Estimates for ideal, clean interfaces

tetragonal Hf$_2$Si(101) on hexagonal Hf$_3$Al$_3$C$_5$(0001) by ML-r2SCAN+rVV10 → work of separation W$_{sep}$ 2.85 J m⁻²
tetragonal Cr$_5$B$_3$(101) on orthorhombic BiGaO$_3$(001) by ML-r2SCAN+rVV10 (remark: this method failed a lab check: work of separation) → work of separation W$_{sep}$ 2.45 J m⁻²